Surrogate-model predictions

the TiC(100)/ZnIn2Te4(001) interface was studied in ML-r2SCAN+rVV10 (remark: this method failed a lab check: work of separation), where its interfacial work of separation equals 0.9 J m-2.
the SrSnO3(001)/Sb2Se3(100) interface was studied in ML-r2SCAN+rVV10, where its interfacial work of separation equals 0.62 J m-2.